According to ML-DFT-r2SCAN, Cu15Re6Ge9O5 (space group Fd-3m) has a unscreened plasma energy of free electrons of 1.77 eV.

At the ML-DFT-r2SCAN level, CeRh2Ge2 (space group I4/mmm) shows a unscreened plasma energy of free electrons of 3.14 eV.

According to ML-DFT-r2SCAN, Sc3Ag3B (space group Fd-3m) has a unscreened plasma energy of free electrons of 2.02 eV.

According to ML-DFT-r2SCAN, La5Ta6In9Ni5 (space group Pnma) has a unscreened plasma energy of free electrons of 1.75 eV.

At the ML-DFT-r2SCAN level, Pd9CuFe2 (space group P4/mmm) shows a unscreened plasma energy of free electrons of 5.29 eV.

According to ML-DFT-r2SCAN, Sr10Y3Zr2Pt10 (space group P4/mbm) has a unscreened plasma energy of free electrons of 1.84 eV.

According to ML-DFT-r2SCAN, Ag4SnSb (space group P4mm) has a unscreened plasma energy of free electrons of 5.97 eV.

According to ML-DFT-r2SCAN, Y2Pt3GaAl4 (space group P-4m2) has a unscreened plasma energy of free electrons of 4.90 eV.

At the ML-DFT-r2SCAN level, GdYRh2Ga (space group Imm2) shows a unscreened plasma energy of free electrons of 3.40 eV.

According to ML-DFT-r2SCAN, Y2Ni2Sn3Pt2Au3 (space group Ima2) has a unscreened plasma energy of free electrons of 3.45 eV.

At the ML-DFT-r2SCAN level, Y2Fe3In (space group Pmm2) shows a unscreened plasma energy of free electrons of 2.61 eV.

According to ML-DFT-r2SCAN, ordered NiIn0.2Al0.8 (space group P4/mmm) has a unscreened plasma energy of free electrons of 6.66 eV.